{"formula": "SrLa2MnO6", "sg": "Pm", "case": "V_O migration, ion charge: 2, path: the easiest", "xc": "ML-r²SCAN+U on a learned potential's paths", "migration barrier [eV]": 0.56}
{"formula": "Ni2Pd4Te", "sg": "P4/mmm", "case": "V_Te migration, path: the easiest", "xc": "ML-r²SCAN on a learned potential's paths", "migration barrier [eV]": 1.45}
{"formula": "Rb2Li3GaO4", "sg": "Ibam", "case": "V_Rb migration, ion charge: 2, path: the easiest", "xc": "ML-HSE06 on a learned potential's paths", "migration barrier [eV]": 0.49}
{"formula": "AgH3C5O3Se", "sg": "P-1", "case": "V_Ag migration, ion charge: 1, path: the easiest", "xc": "ML-HSE06 on a learned potential's paths", "migration barrier [eV]": 0.59}
{"formula": "Sn3(PO4)2", "sg": "P21/c", "case": "V_Sn migration, ion charge: 3, path: the easiest", "xc": "ML-HSE06 on a learned potential's paths", "migration barrier [eV]": 1.03}
{"formula": "LiSc2TaO6", "sg": "R3", "case": "V_O migration, ion charge: -2, path: the easiest", "xc": "ML-r²SCAN on a learned potential's paths", "migration barrier [eV]": 0.91}
{"formula": "Mg2In2SeS4", "sg": "P1", "case": "V_Mg migration, ion charge: 2, path: the easiest", "xc": "ML-HSE06 on a learned potential's paths", "migration barrier [eV]": 0.98}
{"formula": "As2Ir2SeS", "sg": "P21", "case": "diffusion of interstitial selenium, path: the easiest", "xc": "ML-HSE06 on a learned potential's paths", "migration barrier [eV]": 1.12}
{"formula": "LiCrNpS4", "sg": "Imma", "case": "V_Cr migration, ion charge: 2, path: the easiest", "xc": "ML-HSE06 on a learned potential's paths", "migration barrier [eV]": 1.47}
{"formula": "Sc2Se3", "sg": "Fddd", "case": "V_Se migration, ion charge: -2, path: the easiest", "xc": "ML-r²SCAN+rVV10 on a learned potential's paths", "migration barrier [eV]": 1.70}
{"formula": "Ga2Si2O7", "sg": "C2/m", "case": "V_Ga migration, ion charge: 3, path: the easiest", "xc": "ML-r²SCAN on a learned potential's paths", "migration barrier [eV]": 1.51}
{"formula": "Ni5N6", "sg": "C2/m", "case": "N migration by the interstitial mechanism, path: the easiest", "xc": "ML-r²SCAN+rVV10 on a learned potential's paths", "migration barrier [eV]": 1.20}